Values estimated by a neural network (not simulated directly)

| compound | space group | system | functional | remark | result |
|---|---|---|---|---|---|
| Sr3HfMo2RhO11 | P21/c | - | ML-r²SCAN | - | energy of formation -2.68 eV/atom |
| (110)-oriented Th(BH4)3 surface | Fm-3c | - | ML-r²SCAN | - | surface energy 0.23 J/m2 |
| BaCd(CO3)F2 | P6_3/m | V_O | ML-r2SCAN with HSE06 band edges | further charges may be stable | transition level above valence band (0/-1) 5.58 eV |
| TlAu2GaO4 | I-4 | - | ML-HSE06+D3 | - | predicted band gap 0.16 eV |
| Y3Cu3Pt2 | Pmmm | - | ML-r²SCAN | - | bulk modulus 101 GPa |
| BaHfN2 | Cc | V_N (q = 0), N-rich | ML-r²SCAN | - | defect formation energy 3.83 eV |
| V3W–SiO2 interface | - | - | ML-r²SCAN | a learned potential made the glass; this method failed a lab check | effective work function 3.97 eV |
| La3Al2Ga2Sb4As3 | P-1 | - | ML-r2SCAN+rVV10 | - | predicted band gap 0.11 eV |
| PtSnS4 | P2/c | - | ML-r2SCAN, quasi-harmonic to first order | - | mean linear thermal expansion at 300 K by r2SCAN 8.6 10⁻⁶/K |
| K9Sb2S3Br6Cl3 | C2/m | - | ML-r2SCAN+rVV10 | - | energy of formation -1.67 eV/atom |
| amorphous (Ga2O3)0.79(Al2O3)0.21 | - | - | ML-HSE | a learned potential made the glass | predicted gap with tail states 4.26 eV |
| Zn(0001)/LiAlO2(100) stack | - | - | ML-r2SCAN+rVV10 with HSE06 band edges | - | electron barrier 2.31 eV |
| amorphous (MgO)0.5(Bi2O3)0.167(Ga2O3)0.115(ZnO)0.218 | - | - | ML-r²SCAN | a learned potential made the glass | static dielectric constant 15.3 |
| (10-11)-oriented Sc6RhO12 surface | R-3 | - | ML-r²SCAN | - | ionization energy 6.57 eV |
| MgCu4Si2Ru6Rh2 | Cmm2 | - | ML-r²SCAN | - | plasma frequency 3.30 eV |
| amorphous (In2O3)0.6(Ga2O3)0.31(B2O3)0.09 | - | - | ML-r2SCAN+rVV10 | a learned potential made the glass | density 6.11 g/cm³ |